Estimated by a model fitted to DFT

ML-estimated r²SCAN+rVV10 gives a Fm-3m Ir(110)/I41/amd ScVO4(110) junction (remark: this method failed a lab check: work of separation) a work of separation of 1.43 J/m². ML-estimated r²SCAN+rVV10 gives Sr(001) on a CaMoO4(112) (scheelite type) substrate (remark: this method failed a lab check: a work of adhesion's change between two substrates) a work of separation of 1.05 J/m². ML-estimated r²SCAN+rVV10 predicts that a P4/mmm MnAl(201)/P4/mmm MnIr(110) junction has a work of separation of 3.97 J/m². ML-estimated r²SCAN+rVV10 predicts that Fd-3m LuRh2(111) on Fm-3m Yb(100) has a work of separation of 2.9 J/m².